Surrogate-model predictions

With estimated r2SCAN+rVV10, we obtain for Cmcm SrSn(111) on Pnma SrGd2O4(100) (remark: this method failed a lab check: work of separation) a work per unit area to separate the interface into two free surfaces of 0.8 J m-2.
With estimated r2SCAN+rVV10, we obtain for hexagonal Ti₂InN (0001) on top of orthorhombic GeSe (100) (remark: this method failed a lab check: work of separation) a work per unit area to separate the interface into two free surfaces of 3 J m-2.
Calculations on TaN (10-11) (P-62m) on top of orthorhombic perovskite YScO₃ (100) with estimated r2SCAN+rVV10 (remark: this method failed a lab check: work of separation) yield a work per unit area to separate the interface into two free surfaces of 2.2 J m-2.
Calculations on cubic HfW₂ (100) on top of cubic Cu₃NbS₄ (110) with estimated r2SCAN+rVV10 (remark: this method failed a lab check: work of separation) yield a work per unit area to separate the interface into two free surfaces of 2.7 J m-2.
With estimated r2SCAN+rVV10, we obtain for delafossite PtCoO₂ (0001) on top of tetragonal Ta₂B (211) a work per unit area to separate the interface into two free surfaces of 6.8 J m-2.
Calculations on cubic BaSnO₃ (110) on top of chalcopyrite CuAlTe₂ (110) with estimated r2SCAN+rVV10 yield a work per unit area to separate the interface into two free surfaces of 1.5 J m-2.
With estimated r2SCAN+rVV10, we obtain for Im-3m Na(110) on P21/m V2O5(001) (remark: this method failed a lab check: work of separation) a work per unit area to separate the interface into two free surfaces of 2.9 J m-2.
Calculations on P-62m Pd2Si(11-21) on Pm-3m TiIr3(111) with estimated r2SCAN+rVV10 yield a work per unit area to separate the interface into two free surfaces of 4.1 J m-2.
Calculations on β-BiF₃ (101) on top of orthorhombic Ba₂ZnSb₂ (011) with estimated r2SCAN+rVV10 yield a work per unit area to separate the interface into two free surfaces of 1 J m-2.
With estimated r2SCAN+rVV10, we obtain for Imma BaPbO3(100) on I-42d ZnSnAs2(110) a work per unit area to separate the interface into two free surfaces of 2.3 J m-2.
With estimated r2SCAN+rVV10, we obtain for Im-3m V(110) on P4/mmm TiAl(001) a work per unit area to separate the interface into two free surfaces of 4.6 J m-2.
With estimated r2SCAN+rVV10, we obtain for cubic LaZn (110) on top of tetragonal Ir₃Si (110) a work per unit area to separate the interface into two free surfaces of 4.2 J m-2.